These calculated values have been blurred a little, so none is exact.

Q: What is the approximate r2SCAN upper bound on the migration barrier in the (1 0 0) plane for migration of the Fe interstitial in orthorhombic N2OSi2 (Cmc21, q = 0, unpaired electrons: 2)? A: 2.17 eV.
We consider migration of the B interstitial in OZn (q = +3), for which the approximate r2SCAN upper limit on E_mig for 3D diffusion is about 1.42 eV.
Approximate r2SCAN upper limit on E_mig for 3D diffusion for migration of the Mo interstitial in rutile GeO2 (P42/mnm, q = +2, unpaired electrons: 2): about 2.24 eV.
Method: approximate r2SCAN; property: upper limit on E_mig for 3D diffusion; structure: H migration by the interstitial mechanism in Ru (P63/mmc, hcp); value: 0.8 eV.
If you need the upper limit on E_mig for 3D diffusion for Br migration by the interstitial mechanism in ZrSiO4 (I41/amd, zircon-type, charge +1), approximate r2SCAN gives about 1.08 eV.
Going by approximate r2SCAN, the upper limit on E_mig for 3D diffusion for migration of the He interstitial in WC-type NTa (P-6m2) should be about 2.32 eV.
With the approximate r2SCAN functional, the upper limit on E_mig for 3D diffusion for migration of the Ga interstitial in ordered ferroelectric Hf0.5Zr0.5O2 (Pc, q = +1) works out to about 2.03 eV.
The approximate r2SCAN number for the upper bound on the migration barrier in the (1 0 0) plane of diffusion of Zr-site Ge via Zr vacancies in monoclinic O2Zr (P21/c, q = -4) is about 3.0 eV.
When migration of the Mn interstitial in rhombohedral LiO3Ta (R3c, q = +3, unpaired electrons: 4) is treated with approximate r2SCAN, the upper limit on E_mig for 3D diffusion is about 2.2 eV.
For diffusion of Ni-site Zr via Ni vacancies in orthorhombic NiSi (Pnma), the approximate r2SCAN upper limit on E_mig for 3D diffusion is about 3.23 eV.
For reference, the approximate r2SCAN upper limit on E_mig for 3D diffusion for migration of the Mo interstitial in AlN (q = +2, unpaired electrons: 2) is about 2.37 eV.
The entry for diffusion of O-site C via O vacancies in polar orthorhombic HfO2 (Pca21, q = -2) records the approximate r2SCAN upper limit on E_mig for 3D diffusion as about 2.93 eV.
Evaluating the upper limit on E_mig for 3D diffusion for diffusion of Ni-site Mg via Ni vacancies in orthorhombic NiSi (Pnma) (remark: 2 of the search's elastic bands or relaxations gave no result, which could hide a lower path) with approximate r2SCAN gives 2.6 eV.
When migration of the N interstitial in tetragonal O3SrTi (I4/mcm, q = +3) is treated with approximate r2SCAN, the upper limit on E_mig for 3D diffusion is about 0.05 eV.
The upper limit on E_mig for 3D diffusion for diffusion of O-site N via O vacancies in polar orthorhombic HfO2 (Pca21, q = -1) (remark: The program warned of excitonic_instability at the lowest form or on the highest hop, so an electronic state may not be the lowest; At the highest saddle the closed shell isn't the lowest electronic state; If the spin changes on the way, to 2 unpaired electrons, the barrier in HSE06 could be as low as 3.03 eV), according to approximate r2SCAN, is 3.81 eV.
